Surrogate-model predictions

formula & symmetry & case & method & complex binding energy, C_Ga(+1) + K_Ga(0) → C_Ga–K_Ga(+1) [eV] \\
\hline
wurtzite GaN & P63mc & K at a site normally held by Ga and the C-on-Ga substitution side by side & surrogate HSE06 & 1.79 \\